Approximate values: calculated results with some random noise added.

For the Mg_Si-Ti_Si associate in beta-Si3N4 (P63/m) (remark: the host may rearrange around Mg_Si–Ti_Si(+1)), approximate r2SCAN meta-GGA gives the (+1/0) thermodynamic transition level above the valence band edge as -0.19 eV.
Note that the approximate HSE06 hybrid DFT (-1/-2) thermodynamic transition level above the valence band edge for the N_O-N_O associate in sapphire (Al2O3) is 4.0 eV.
Within the approximate r2SCAN meta-GGA approximation, the (-1/-3) thermodynamic transition level above the valence band edge for interstitial H next to interstitial O in cubic Y2O3 (Ia-3) takes the value 2.98 eV.
At the approximate PBE0 level, the (+1/-1) thermodynamic transition level above the valence band edge for K_i in quartz (SiO2) (P3221) (remark: the host may rearrange around K_i(-1)) is 7.24 eV.
With exchange and correlation described by approximate PBE0, the (+1/0) thermodynamic transition level above the valence band edge for Al on Zn's site next to interstitial F in InGaZnO4 (P2/m, an ordered alloy) (remark: the host may rearrange around Al_Zn–F_i(+1)) is about 0.87 eV.
The (0/-2) thermodynamic transition level above the valence band edge obtained with approximate r2SCAN meta-GGA for the Ta_Hf-N_i associate in m-HfO2 (remark: Ta_Hf–N_i(-2) can rearrange into a lower defect; Ta_Hf–N_i can rearrange into a lower defect) is about 2.89 eV.
For the (+6/+4) thermodynamic transition level above the valence band edge for the N_O-Y_Zr associate in baddeleyite (ZrO2) (remark: N_O–Y_Zr(+6) has rearranged away from the named sites; the host may rearrange around N_O–Y_Zr(+6); N_O–Y_Zr(+6) may not be converged), the approximate HSE06 hybrid DFT value is about 0.2 eV.
The value we adopt for the approximate HSE06 hybrid DFT (+2/+1) thermodynamic transition level above the valence band edge of the Ga_Al-O_i associate in α-Al2O3 (R-3c) (remark: the host may rearrange around Ga_Al–O_i(+2)) is 0.04 eV.
